| crystal | method | remark | hole barrier from the first layer into the second [eV] |
|---|---|---|---|
| InAs–CdS heterointerface on InP(001) | ML-HSE06 + spin-orbit coupling | this method failed a lab check | 1.5 |
| Al0.3125Ga0.6875As/In0.0625Al0.9375As0.5P0.5 on Ge(110) | ML-HSE06 + spin-orbit coupling | this method failed a lab check | 0.6 |
| Hg$_{0.5}$Mg$_{0.5}$Se–Zn$_{0.625}$Cd$_{0.375}$Se$_{0.375}$Te$_{0.625}$ heterointerface on InAs(001) | ML-HSE06 + spin-orbit coupling | this method failed a lab check | -0.6 |
| InAs/In0.5Al0.4375Ga0.0625As on GaP0.5Sb0.5(001) | ML-HSE06 + spin-orbit coupling | this method failed a lab check | 0.4 |